Estimated by a model fitted to DFT

crystal; method; remark; work of separation [J/m²]
L21 Co2FeAl (110) on top of rutile IrO2 (100); surrogate r2SCAN+rVV10; -; 3.24
hexagonal WN (10-12) on top of cubic YPt3 (100); surrogate r2SCAN+rVV10; -; 5.29
orthorhombic Cu3Sn (100) on top of hexagonal Ti3Se4 (10-10); surrogate r2SCAN+rVV10; -; 1.2
Fm-3m Cu(100) on P21/c TaON(100); surrogate r2SCAN+rVV10; this method failed a lab check: work of separation; 1.53